Machine-learning estimates, not calculations

surrogate r2SCAN+rVV10 run on Hf₃AlN(010) (Cmcm) with an Ir₃Si(101) (I4/mcm) overlayer finished: work of separation W_sep = 5.7 J m-2